Learned estimates of DFT results for real and hypothetical materials (not first-principles results).

Calculations on the Cd(0001)–Y2Si2O7(110) (thortveitite structure) interface with ML-r²SCAN+rVV10 (remark: this method failed a lab check) yield a work of separation of 0.55 J/m².

With ML-r²SCAN+rVV10, we obtain for the Y(0001)–CaCO3(10−14) (calcite structure) interface (remark: this method failed a lab check) a work of separation of 1.16 J/m².

Calculations on the Os(0001)–Ti2N(111) (anti-rutile structure) interface with ML-r²SCAN+rVV10 (remark: this method failed a lab check) yield a work of separation of 4.27 J/m².

Calculations on the Re(0001)–Y2Si2O7(111) (thortveitite structure) interface with ML-r²SCAN+rVV10 (remark: this method failed a lab check) yield a work of separation of 1.22 J/m².

Calculations on the Bi(0001)–ScPO4(100) (zircon structure) interface with ML-r²SCAN+rVV10 (remark: this method failed a lab check) yield a work of separation of 0.30 J/m².

With ML-r²SCAN+rVV10, we obtain for the Pd(001)–Sc2O3(110) (bixbyite structure) interface (remark: this method failed a lab check) a work of separation of 1.40 J/m².

Calculations on Re(0001) on Sr-ended SrSnO3(010) (orthorhombic perovskite structure) with ML-r²SCAN+rVV10 (remark: this method failed a lab check) yield a work of separation of 0.99 J/m².

With ML-r²SCAN+rVV10, we obtain for Pd(111) on TiSi2(010) (C54 structure) (remark: this method failed a lab check) a work of separation of 4.34 J/m².

With ML-r²SCAN+rVV10, we obtain for the Ni(111)–ScB2(10−11) (aluminium diboride structure) interface (remark: this method failed a lab check) a work of separation of 3.90 J/m².

With ML-r²SCAN+rVV10, we obtain for the Ta(110)–NiSi2(110) (fluorite structure) interface (remark: this method failed a lab check) a work of separation of 4.22 J/m².

With ML-r²SCAN+rVV10, we obtain for the La(001)–MgWO4(−111) (wolframite structure) interface (remark: this method failed a lab check) a work of separation of 2.25 J/m².

Calculations on CuAu(101) on HfSiO4(100) (zircon structure) with ML-r²SCAN+rVV10 (remark: this method failed a lab check) yield a work of separation of 0.75 J/m².

Calculations on the Sn(100)–BiOCl(001) (matlockite structure) interface with ML-r²SCAN+rVV10 (remark: this method failed a lab check) yield a work of separation of 0.30 J/m².

Calculations on CuZn(110) on MoO2(010) (tugarinovite structure) with ML-r²SCAN+rVV10 (remark: this method failed a lab check) yield a work of separation of 0.94 J/m².

With ML-r²SCAN+rVV10, we obtain for the Ir(111)–WC-terminated W2C(110) (ζ-Fe2N structure) interface (remark: this method failed a lab check) a work of separation of 4.91 J/m².

With ML-r²SCAN+rVV10, we obtain for the TiAl(101)–SrF2(111) (fluorite structure) interface (remark: this method failed a lab check) a work of separation of 0.59 J/m².

With ML-r²SCAN+rVV10, we obtain for the Cu(001)–AlF3(11−20) (rhombohedral trifluoride structure) interface (remark: this method failed a lab check) a work of separation of 0.31 J/m².

With ML-r²SCAN+rVV10, we obtain for CoAl(110) on MgO(001) (rock salt structure) (remark: this method failed a lab check) a work of separation of 0.69 J/m².

Calculations on the Al(111)–TiSi-terminated Ti5Si3(10−11) (Mn5Si3 structure) interface with ML-r²SCAN+rVV10 (remark: this method failed a lab check) yield a work of separation of 2.63 J/m².

With ML-r²SCAN+rVV10, we obtain for the Al3Sc(111)–WO2(111) (tugarinovite structure) interface (remark: this method failed a lab check) a work of separation of 1.91 J/m².

Calculations on the Al3Sc(111)–Mo2N(101) (anti-anatase structure) interface with ML-r²SCAN+rVV10 (remark: this method failed a lab check) yield a work of separation of 3.28 J/m².

Calculations on Ir(001) on La2SiO5(−101) (X1 oxyorthosilicate structure) with ML-r²SCAN+rVV10 (remark: this method failed a lab check) yield a work of separation of 1.43 J/m².

Calculations on the CuZn(110)–AlF3(01−12) (rhombohedral trifluoride structure) interface with ML-r²SCAN+rVV10 (remark: this method failed a lab check) yield a work of separation of 0.35 J/m².

Calculations on the Cu(001)–ThO2(110) (fluorite structure) interface with ML-r²SCAN+rVV10 (remark: this method failed a lab check) yield a work of separation of 1.06 J/m².